Within ML-DD-RSH-CAM, a Li vacancy defect in monoclinic K₆Li₂Al₂SeS₁₈ [No. 5] (remark: further charges may be stable) is found to have an acceptor ionization energy (0/-) of 1.09 eV.

Within ML-DD-RSH-CAM, a H interstitial defect in tetragonal SrWO₄ [No. 88] (remark: further charges may be stable) is found to have an acceptor ionization energy (0/-) of 6.04 eV.